Predictions of a model fitted to DFT for known or invented materials (not simulated directly)

ML-DFT (r2SCAN) run on La₂Sn₅ (021) (Cmmm) finished: work function = 3.81 eV
ML-DFT-PBEsol run on Ho4RhIn (F-43m), (210) surface finished: work function = 3.34 eV